Surrogate-model predictions

## P63/mmc MnAs(10-10) on Fd-3m TiW(110) [bcc (110)]
ML-predicted r²SCAN+rVV10 results
ideal work of separation (W_sep): 3 J m⁻²